Learned estimates of DFT results for known or invented materials

a-CoPd (atomic ratio Co:Pd = 94:6); ML-r2SCAN (remark: a learned potential made the glass); ΔE$_{f}$ 0.12 eV atom⁻¹